About these data: all values are estimated by a machine-learned model of the named method and are neither calculated nor measured. Some random noise has been added.

Entry for Fe(110) bonded to NiGe(011) (MnP structure) with 4.7 atoms of Cl per square nanometre in between (remark: not checked against measurements): estimated r2SCAN work of adhesion (energy per area to part the interface into relaxed surfaces, leaving the impurity where the energy is lower) = 0.53 J/m2.
Here the impurity-modified work of separation for Tl(0001)/TiC(001) (rock salt structure) with an amount of B equivalent to 1/2 ML between film and substrate (remark: this method has passed no lab check, and failed one on pairs that react) is given by estimated r2SCAN+rVV10 as 1.3 J/m².
Going by estimated r2SCAN+rVV10, the relaxed adhesion energy (work per area to split the interface, minimized over which surface keeps the impurity) for Pb(111) deposited over 1.29 ML of Mg on B-ended aluminium diboride-type ZrB2(0001) (remark: this method has passed no lab check, and failed one on pairs that react) should be 2.0 J/m².
The estimated r2SCAN+rVV10 value of the relaxed work of separation (cost per unit area of detaching the film, with the impurity on the more favourable face) for Co(0001) deposited over N impurities at 6.6e14 cm⁻² on rock salt-type TiC(110) (remark: this method has passed no lab check, and failed one on pairs that react) is 3.14 J/m².
The entry for MoC(10-10) (tungsten carbide structure) coated with Pd(111), with 1.2e15 atoms/cm² of Al at the boundary (remark: not checked against measurements) records the estimated r2SCAN relaxed separation work as 4.00 J/m².
For the Sr(001)/litharge-type SnO(001) stack with 3.5 atoms/nm² of Si between the layers (remark: not checked against measurements), estimated r2SCAN gives the interfacial work of separation (both surfaces relaxed, impurity retained by the one that binds it more strongly) as 0.5 J/m2.
The estimated r2SCAN+rVV10 functional places the relaxed separation energy per unit area for NiAl(110)/Hf-ended orthorhombic perovskite-type SrHfO3(101) with 9.0e14 atoms/cm² of C between film and substrate (remark: this method failed a lab check: a work of adhesion's change between two substrates) at 1.5 J/m².
System: Al3Sc(111) on rhombohedral oxyfluoride-type YOF(0001) with an amount of O equivalent to 3/4 ML between them (remark: this method failed a lab check: a work of adhesion's change between two substrates); functional: estimated r2SCAN+rVV10; work of separation after relaxation: 1.05 J/m².
The estimated r2SCAN+rVV10 work of separation (relaxed, with the impurity staying on whichever surface gives the lower energy) for the Sn(100)/GaN(10-10) (wurtzite structure) interface with Zr at an areal density of 7.0 nm^-2 (remark: this method failed its lab check) is about 2.1 J/m².
For the separation energy per unit area (after relaxation, impurity kept on the side that minimizes the energy) of the Sn(100)/Co2Si-type Ni2Si(210) boundary decorated with B at a coverage of 0.79 ML (remark: not checked against measurements), estimated r2SCAN yields 1.0 J/m².
For the Sb(0001)/W2C(111) (ζ-Fe2N structure) stack with a sheet density of 6.8e14 B atoms per cm² between the layers (remark: this method has passed no lab check, and failed one on pairs that react), the interfacial work of separation at the estimated r2SCAN+rVV10 level of theory is about 0.9 J/m2.
Result for Mo(110)/TaN-ended Ta2N(10-11) (ε-Fe2N structure) with 3.5e14 atoms/cm² of Si between film and substrate (remark: this method has passed no lab check, and failed one on pairs that react), estimated r2SCAN+rVV10 level, relaxed work of adhesion: 3.2 J/m2.
Evaluating the relaxed separation work for the interface between Cu(111) and Mo2N(001) (anti-anatase structure) containing an amount of Cl equivalent to 0.40 ML (remark: this method has passed no lab check, and failed one on pairs that react) with estimated r2SCAN+rVV10 gives 0.84 J/m2.
Estimated r2SCAN+rVV10 puts the relaxed work of separation (cost per unit area of detaching the film, with the impurity on the more favourable face) for the Pb(001)/Fe2P-type Pd2Si(10-11) junction incorporating Mn at a dose of 1.3e15 cm^-2 (remark: this method has passed no lab check, and failed one on pairs that react) at about 2.48 J/m².
The table lists the estimated r2SCAN work of separation for the In(101)/La-ended La2SiO5(010) (X1 oxyorthosilicate structure) interface with 11.3 atoms/nm² of N (remark: not checked against measurements) as 0.1 J/m2.
According to estimated r2SCAN+rVV10, the relaxed work of adhesion for Cr(110) deposited over B at 0.83 monolayer coverage on KCl(110) (rock salt structure) (remark: this method failed a lab check: a work of adhesion's change between two substrates) equals about 0.9 J/m2.
